Q: What does ML-PBEsol + SOC give for V6Fe3Ni3Mo4Rh3W5 (I-4)?
A: The intrinsic resistivity at 300 K is 72 micro-ohm cm.

Task: estimate the ML-r2SCAN with HSE06 band edges result for ScIn3 on AlAs(001) (remark: this method failed a lab check).
Answer: electron Schottky barrier 0.51 eV

Q: What does ML-r2SCAN+rVV10 with HSE06 band edges give for TiO2 (110) (P42/mnm) on top of rhombohedral Bi2Te3 (0001)?
A: The barrier height for holes going from the film to the substrate is -2.61 eV.

Task: estimate the ML-r2SCAN result for the InAs (100)–CuSe2 interface.
Answer: interfacial energy σ 0.15 J m-2

Task: estimate the ML-r2SCAN+U result for Rb2CaCrFe2P3O12 (Pnma).
Answer: mh* 15.1 m_0

Q: What does ML-r2SCAN give for Ni3Au on SiO2 (remark: a learned potential made the glass; this method failed a lab check)?
A: The EWF is 4.48 eV.

Task: estimate the ML-HSE06 result for SrCd5W2O12 (R3) (remark: without LO-TO splitting).
Answer: highest Γ-point phonon frequency 844 1/cm

Q: What does ML-r2SCAN give for GdZrONS (C2/m)?
A: The estimated band gap is 2.46 eV.

Q: What does ML-r2SCAN with HSE06 band edges give for the c-BN (001)–NbAu2 interface (remark: this method failed a lab check)?
A: The electron Schottky barrier is 3.06 eV.

Q: What does ML-r2SCAN give for 52.4SiO2–40.6SrO–7Al2O3 glass (mol%) (remark: a learned potential made the glass)?
A: The formation energy is -3.14 eV/atom.

Task: estimate the ML-r2SCAN result for KCaGd3HfSc2O11 (P-1).
Answer: mh* 4.5 m_0

Task: estimate the ML-r2SCAN result for the AlAs (001)–Be interface.
Answer: interfacial energy σ 1.75 J m-2

Q: What does ML-r2SCAN+rVV10 give for amorphous Hf76Lu24 oxide (remark: a learned potential made the glass)?
A: The material density is 9.44 g/cm3.

Q: What does ML-r2SCAN+rVV10 give for monolayer SnSe on Co(0001)?
A: The energy per unit area to separate the interface into unrelaxed slabs is 2.30 J m-2.

Q: What does ML-r2SCAN+U and HSE06 give for Pr2PdZrO6 (P21/c)?
A: The static dielectric constant is 22.0.

Task: estimate the ML-r2SCAN result for La3Zn2In (C2/m).
Answer: bare plasma frequency ωpl 2.38 eV